Task: estimate the ML-HSE06 hybrid DFT result for SrCr4NiO11 (space group P21/c).
Answer: estimated band-gap energy 2.89 eV

Task: estimate the ML-HSE06 hybrid DFT result for MnF4 (space group P21/c).
Answer: estimated band-gap energy 4.25 eV

Q: What does ML-HSE06 hybrid DFT give for RbAl₄O(OH)₃F₈ (space group P1, triclinic)?
A: The estimated band-gap energy is 7.55 eV.

Q: What does ML-HSE06 hybrid DFT give for Sc₂Br₃ (space group C2/m, monoclinic)?
A: The estimated band-gap energy is 1.19 eV.

Task: estimate the ML-GW (G0W0@HSE06) result for Cs₉MgP₈Cl₇ (space group P4̄2m, tetragonal).
Answer: estimated band-gap energy 4.04 eV

Q: What does ML-HSE06 hybrid DFT give for Lu16Hf15TiO56 (space group Cm)?
A: The estimated band-gap energy is 5.48 eV.

Task: estimate the ML-HSE06+D3 result for AlCoSi₂Ge₂S₈ (space group P2₁, monoclinic).
Answer: estimated band-gap energy 2.62 eV

Q: What does ML-HSE06 hybrid DFT give for Cs₈Li₃Al₃Zn₂Br₂₄ (space group P3̄m1, trigonal)?
A: The estimated band-gap energy is 3.82 eV.

Task: estimate the ML-HSE06 hybrid DFT result for Sb₁₂RuO₂₀ (space group I23, cubic).
Answer: estimated band-gap energy 1.95 eV

Q: What does ML-HSE06+D3 give for HgZnB₄C₁₆Au₁₆ (space group P3̄m1, trigonal)?
A: The estimated band-gap energy is 0.11 eV.

Task: estimate the ML-GW (G0W0@HSE06) result for Sr₃PbVO₇ (space group I4̄, tetragonal).
Answer: estimated band-gap energy 1.94 eV

Task: estimate the ML-HSE06 hybrid DFT result for BiAl₃O₆ (space group Cmmm, orthorhombic).
Answer: estimated band-gap energy 3.67 eV